Output of a DFT surrogate for real and hypothetical materials (not simulated directly).

Zr6PdSb2 (space group P-62m, #189), neutral Zr vacancy, Zr-rich
functional: ML-r²SCAN
formation energy before geometry optimization: 2.8 eV